# ML estimates (not first-principles results)

crystal & method & remark & formation energy per atom (E$_{form}$) [eV atom⁻¹] \\
\hline
a-B$_8$Co$_{63}$Fe$_{29}$ & ML-r²SCAN & a learned potential made the glass & 0.06 \\
melt-quenched amorphous Al$_{0.7}$Y$_{0.3}$O$_{1.5}$ & ML-r2SCAN+rVV10 & a learned potential made the glass & -3.43 \\
melt-quenched amorphous As$_{11}$Sb$_{66}$Se$_{23}$ & ML-r2SCAN+rVV10 & a learned potential made the glass & 0.03 \\
melt-quenched amorphous GeSiAlO$_x$N$_y$ (Ge:Si:Al = 43:40:17, O:N = 67:33) & ML-r2SCAN+rVV10 & a learned potential made the glass & -1.85 \\